# Approximate values from a learned model (not simulated directly)

compound  space group  case  method  remark  (0/−) charge transition level above the VBM [eV]
Mg5Tl2Ag2Se4S5  Fm-3m  V(Ag)  ML-HSE  further charges may be stable  0.1